Surrogate-model predictions

With estimated HSE06, we obtain for the Cd_B-B_i complex in BN (F-43m) a binding energy (positive if they attract) (Cd_B(-1) + B_i(-1) → Cd_B–B_i(-2)) of 0.84 eV.

Calculations on zinc replacing a hafnium atom next to the zirconium vacancy in HfZrO4 (Pc) (an ordered alloy) with surrogate HSE06 yield an energy gain upon Zn_Hf(-2) + v_Zr(-4) → Zn_Hf–v_Zr(-6) of -0.77 eV.

With ML-predicted HSE06, we obtain for an extra Li atom between lattice sites paired with a single Ga interstitial at nearest-neighbour distance in wurtzite GaN (remark: shallow levels aren't counted) a transition level above valence band (+4/+2) of 1.54 eV.

With estimated r2SCAN, we obtain for vacancy-mediated K diffusion in SiC (P63mc) (4H, on C's site, paired with a vacancy of C, charge -2) a migration enthalpy of 4 eV.

Calculations on P at a site normally held by O next to a single Hf atom replacing Si in alpha-quartz SiO2 (P3221) with surrogate HSE06 (remark: shallow levels aren't counted) yield a transition level above valence band (+2/+1) of 1.69 eV.

With ML-predicted HSE06, we obtain for In on Zn's site next to Zn on O's site in wurtzite ZnO (P63mc) an energy gain upon In_Zn(+1) + Zn_O(0) → In_Zn–Zn_O(+1) of 0.49 eV.

With ML-HSE06, we obtain for a complex of Bi at a Si site and O replacing a Si atom in diamond cubic Si (Fd-3m) a binding energy for E_F pinned at mid-gap of 1.46 eV.

With ML-estimated HSE06, we obtain for a nearest-neighbor pair of a V_Si vacancy and scandium replacing a silicon atom in beta-Si3N4 a pair binding energy at total charge -1 of 1.01 eV.

Calculations on the Nb_Zr substitutional defect adjacent to one As atom in place of a host O atom in monoclinic ZrO2 (P21/c) with surrogate HSE06 (remark: shallow levels aren't counted) yield a 0/-1 level relative to the VBM of 4.12 eV.

Calculations on the Re_Ti-Cu_i complex in rutile TiO2 with surrogate HSE06 (remark: shallow levels aren't counted) yield a position of the +5/+4 level above the VBM of 1.34 eV.

Calculations on interstitial oxygen beside substitutional fluorine on the arsenic sublattice in zinc-blende GaAs (F-43m) with ML-HSE06 (remark: shallow levels aren't counted) yield a E(+2/0) − E_VBM of 0.64 eV.

With ML-estimated HSE06, we obtain for the Mn_Zr-Sn_Zr pair in zircon, ZrSiO4 a binding energy (positive if they attract) (Mn_Zr(-2) + Sn_Zr(0) → Mn_Zr–Sn_Zr(-2)) of 0.05 eV.